Learned estimates of DFT results for possibly hypothetical materials (not simulated directly).

an ML model of a dielectric-dependent hybrid + SOC predicts that SrHfO3/PbZr0.75Ti0.25O3 on La0.5Bi0.5Al0.25In0.75O3(001) (remark: this method failed a lab check) has an electron barrier from the first layer into the second of -1.88 eV. an ML model of a dielectric-dependent hybrid + SOC predicts that KTa0.25Sb0.75O3/Ba0.5Sr0.5Sn0.25Ti0.75O3 on GdScO3(001) (remark: this method failed a lab check) has an electron barrier from the first layer into the second of 1.14 eV.